Predictions of a model fitted to DFT:

ML-r2SCAN run on SrPdTcO6 (P312) finished: hole mass = 7.3 m_e
ML-r2SCAN+rVV10 run on Pb3Te2Br2 (R-3m) finished: hole mass = 0.39 m_e